Learned estimates of DFT results for possibly hypothetical materials (not calculations):

Within ML-r²SCAN shifted to the HSE06 gap, Cs₂NaSbF₆ [Fm3̄m, cubic] is found to have an energy at which direct absorption first reaches 1 per micrometre of 5.61 eV.
La₃Ni₃NaO₈ [R3̄m, rhombohedral] was studied in ML-r²SCAN+U, where its negative ratio of transverse to axial strain equals 0.303.